Output of a DFT surrogate for real and hypothetical materials:

1. YNbSe4 (C2/c), (010) surface, from the bulk band edges: ML-r²SCAN ionisation energy 6.00 eV
2. ErTaO4(110) (I41/amd), from the bulk band edges: ML-HSE (remark: 4f levels left out) ionisation energy 8.98 eV
3. Ag2ZnSiSe4 (I-42m), (101) surface, from the bulk band edges: ML-r2SCAN+rVV10 ionisation energy 5.52 eV
4. Cd2Hf3O8(20-1) (C2/m), from the bulk band edges: ML-r²SCAN ionisation energy 6.96 eV
5. NiMgMnF7(110) (P21), from the bulk band edges: ML-r2SCAN+U ionisation energy 8.34 eV
6. Er2ScAlS6(10-1) (P21/c), from the bulk band edges: ML-HSE (remark: 4f levels left out) ionisation energy 6.55 eV
7. KLa(AsO4)F(10-1) (C2/m), from the bulk band edges: ML-r²SCAN ionisation energy 6.99 eV
8. Ba3GeS5 (Pnma), (100) surface, from the bulk band edges: ML-HSE ionisation energy 5.05 eV
9. Tb2Zr2O7 (Fd-3m), (110) surface, from the bulk band edges: ML-r²SCAN (remark: 4f levels left out) ionisation energy 5.62 eV
10. Ag2GeS3(011) (P212121), from the bulk band edges: ML-HSE ionisation energy 6.13 eV
11. RbNaWS4(102) (P21/m), from the bulk band edges: ML-HSE ionisation energy 5.93 eV
12. CsNa3Se2(0001) (P-3m1), from the bulk band edges: ML-HSE ionisation energy 3.03 eV
13. BaPaTaO6 (Pna21), (100) surface, from the bulk band edges: ML-r²SCAN ionisation energy 6.04 eV
14. Ba2AlS4 (P-1), (1-11) surface, from the bulk band edges: ML-r2SCAN+rVV10 ionisation energy 4.83 eV
15. SrBiO2Cl (Cmcm), (101) surface, from the bulk band edges: ML-r²SCAN ionisation energy 5.37 eV
16. Ca2SeS3 (C2/m), (201) surface, from the bulk band edges: ML-r2SCAN+rVV10 ionisation energy 5.41 eV